Task: estimate the ML-r2SCAN+rVV10 with HSE06 band edges result for the antimony(01-12)/ML tin diselenide contact (remark: this method failed a lab check).
Answer: electron injection barrier 0.13 eV

Q: What does ML-r2SCAN+rVV10 with HSE06 band edges give for monolayer antimonene on Pb(111) (remark: this method failed a lab check)?
A: The electron injection barrier is 0.64 eV.

Task: estimate the ML-r2SCAN+rVV10 with HSE06 band edges result for the antimony(0001)/ML bismuth telluride contact (remark: this method failed a lab check).
Answer: electron injection barrier -0.66 eV

Q: What does ML-r2SCAN+rVV10 with HSE06 band edges give for the HfSiS/ML gallium selenide contact (remark: this method failed a lab check)?
A: The electron injection barrier is 1.40 eV.

Q: What does ML-r2SCAN+rVV10 with HSE06 band edges give for the aluminum(111)/ML MoSSe (Se side down) contact (remark: this method failed a lab check)?
A: The electron injection barrier is 0.68 eV.

Task: estimate the ML-r2SCAN+rVV10 with HSE06 band edges result for the tantalum(100)/ML WSSe (Se side down) contact (remark: this method failed a lab check).
Answer: electron injection barrier 0.71 eV

Q: What does ML-r2SCAN+rVV10 with HSE06 band edges give for monolayer ZrS3 on ZrTe2 (remark: this method failed a lab check)?
A: The electron injection barrier is 0.36 eV.

Task: estimate the ML-r2SCAN+rVV10 with HSE06 band edges result for monolayer SnSe on Tl(10-10) (remark: this method failed a lab check).
Answer: electron injection barrier 0.50 eV